A fitted model's guesses for possibly hypothetical materials

Sn2Cs2Se3 (space group P213)
functional: ML-r2SCAN meta-GGA
ε_inf: 5.24

SiTe10Pt12S16 (space group P-1)
functional: ML-HSE06 hybrid DFT
ε_inf: 13.5

Ru2Sm2CaO8 (space group C2221)
functional: ML-HSE06, on the structure from r2SCAN
ε_inf: 5.96

AlGaSiO5 (space group P1)
functional: ML-r2SCAN meta-GGA
ε_inf: 2.96

Al2MgGeN4 (space group I-42m)
functional: ML-r2SCAN meta-GGA
optical dielectric constant calculated with r2SCAN: 4.47

YOF (space group R-3m)
functional: ML-r2SCANh
ε_inf: 3.11

CdAg2GeSeS3 (space group Pc)
functional: ML-r2SCAN meta-GGA
optical dielectric constant calculated with r2SCAN: 6.65

calcium magnesium disilicate (space group C2/c)
functional: ML-HSE06 hybrid DFT
ε_inf: 2.77